Machine-learning estimates, not calculations

| formula | symmetry | system | functional | remark | result |
|---|---|---|---|---|---|
| Nb | Im-3m | Mg migration by the vacancy mechanism, bcc, on Nb's site, paired with a vacancy of Nb | surrogate r2SCAN | - | migration barrier 0.91 eV |
| C-type Sc2O3 | - | complex formed by Mo replacing Sc and Cl replacing O | ML-predicted HSE06 | - | E_bind for (Cl_O-Mo_Sc)^2- from Cl_O^1- + Mo_Sc^1- (> 0 is attractive) 1.59 eV |
| tetragonal SrTiO3 | I4/mcm | interstitial N diffusion, -3 charge state | ML-predicted r2SCAN | - | migration barrier 1.74 eV |
| diamond-cubic Ge | Fd-3m | interstitial N next to interstitial O | estimated HSE06 | - | E_bind for (N_i-O_i)^0 from N_i^0 + O_i^0 (> 0 is attractive) 1.01 eV |
| β-Si3N4 | P63/m | Nb on Si's site next to Zn on Si's site | estimated HSE06 | - | E_bind for (Nb_Si-Zn_Si)^0 from Nb_Si^1+ + Zn_Si^1- (> 0 is attractive) 0.93 eV |
| diamond cubic Si | Fd-3m | Au on Si's site next to Be on Si's site | ML-estimated HSE06 | shallow levels aren't counted | acceptor ionization energy (1−/0) 0.33 eV |
| anatase TiO2 | I41/amd | vacancy-assisted diffusion of substitutional Ni on Ti sites, +2 charge state | surrogate r2SCAN | - | migration barrier 2.35 eV |
| zircon-type HfSiO4 | I41/amd | interstitial vanadium diffusion, +1 charge state | ML-r2SCAN | - | migration barrier 0.89 eV |
| diamond (C) | - | complex formed by a Ni interstitial defect and a P substitutional | surrogate HSE06 | shallow levels aren't counted | (1+/2+) CTL above the VBM 0.81 eV |
| monoclinic HfO2 | P21/c | Na on Hf's site next to Nb on Hf's site | ML-predicted HSE06 | - | E_bind for neutral defects (> 0 is attractive) 3.31 eV |
| cubic In2O3 | - | complex formed by an O monovacancy and Na replacing In | ML-estimated HSE06 | - | E_bind for (Na_In-V_O)^2+ from Na_In^0 + V_O^2+ (> 0 is attractive) 0.91 eV |
| zinc-blende ZnS | - | complex formed by Mn replacing Zn and Ca replacing Zn | ML-estimated HSE06 | shallow levels aren't counted | (0/1+) CTL above the VBM 0.72 eV |
| BN | F-43m | Ba on B's site next to Ba on B's site | estimated HSE06 | - | E_bind for (Ba_B-Ba_B)^2+ from Ba_B^1+ + Ba_B^1+ (> 0 is attractive) 1.69 eV |
| InGaZnO4 | P2/m | complex formed by Si replacing Zn and Sc replacing In, chemically ordered alloy | surrogate HSE06 | - | E_bind for (Sc_In-Si_Zn)^2+ from Sc_In^0 + Si_Zn^2+ (> 0 is attractive) 0.07 eV |
| α-Al2O3 | - | complex formed by a Cu interstitial defect and F replacing O | ML-predicted HSE06 | shallow levels aren't counted | (2−/0) CTL above the VBM 7.57 eV |
| monoclinic ZrO2 | P21/c | Ga on Zr's site next to interstitial Be | estimated HSE06 | shallow levels aren't counted | (2−/1−) CTL above the VBM 5.18 eV |
| zinc-blende SiGe | F-43m | Cu on Ge's site next to Sn on Ge's site, an ordered alloy | ML-predicted HSE06 | - | E_bind for (Cu_Ge-Sn_Ge)^2- from Cu_Ge^2- + Sn_Ge^0 (> 0 is attractive) 0.1 eV |
| alpha-quartz SiO2 | - | complex formed by an O monovacancy and Nb replacing Si | ML-predicted HSE06 | - | E_bind for Fermi level at the conduction band minimum (> 0 is attractive) 1.11 eV |
| zinc-blende GaAs | - | complex formed by Zr replacing Ga and Ge replacing Ga | surrogate HSE06 | - | E_bind for (Ge_Ga-Zr_Ga)^2+ from Ge_Ga^1+ + Zr_Ga^1+ (> 0 is attractive) -0.27 eV |
| ordered Hf0.5Zr0.5O2 | Pc | complex formed by a K interstitial defect and N replacing O, chemically ordered alloy | surrogate HSE06 | - | E_bind for (N_O-K_i)^0 from N_O^1- + K_i^1+ (> 0 is attractive) 0.31 eV |
| orthorhombic YF3 | Pnma | interstitial Ba diffusion, +2 charge state | ML-predicted r2SCAN | - | migration barrier 1.67 eV |
| 2H-AlN | - | complex formed by a C interstitial defect and S replacing N | surrogate HSE06 | - | E_bind for Fermi level at the conduction band minimum (> 0 is attractive) 1.41 eV |
| 4H-SiC | - | complex formed by Zn replacing Si and O replacing C | ML-predicted HSE06 | shallow levels aren't counted | (0/1+) CTL above the VBM 0.04 eV |
| zinc-blende InP | F-43m | Ga on P's site next to Sn on In's site | surrogate HSE06 | - | E_bind for (Ga_P-Sn_In)^0 from Ga_P^1- + Sn_In^1+ (> 0 is attractive) 0.73 eV |
| MgO | Fm-3m | B on Mg's site next to I on O's site | ML-predicted HSE06 | shallow levels aren't counted | (2+/4+) CTL above the VBM 0.35 eV |
| fcc Ag | Fm-3m | vacancy-assisted diffusion of substitutional Pt on Ag sites | surrogate r2SCAN | - | migration barrier 0.91 eV |
| cuprite Cu2O | Pn-3m | interstitial Ca diffusion, +2 charge state | ML-predicted r2SCAN | - | migration barrier 0.29 eV |
| wurtzite ZnO | P63mc | complex formed by an O monovacancy and Y replacing Zn | estimated HSE06 | shallow levels aren't counted | (1+/3+) CTL above the VBM 1.13 eV |
| hexagonal La2O3 | P-3m1 | complex formed by F replacing O and Cl replacing O | ML-predicted HSE06 | shallow levels aren't counted | (2+/4+) CTL above the VBM 0.37 eV |
| alpha-CaF2 | - | complex formed by Si replacing Ca and Ga replacing F | ML-estimated HSE06 | - | E_bind for (Ga_F-Si_Ca)^2+ from Ga_F^0 + Si_Ca^2+ (> 0 is attractive) 2.56 eV |
| zinc-blende ZnTe | F-43m | interstitial W diffusion, +1 charge state | ML-estimated r2SCAN | - | migration barrier 1.19 eV |
| zinc-blende CdTe | F-43m | vacancy-assisted diffusion of substitutional Be on Cd sites, -2 charge state | ML-estimated r2SCAN | - | migration barrier 1.59 eV |